Estimated by a model fitted to DFT

Calculations on MoP(0001) [P$\bar{6}$m2] on a MgB$_{2}$(10$\bar{1}$1) [P6/mmm] substrate with surrogate r2SCAN+rVV10 yield a work of separation of 4.59 J/m².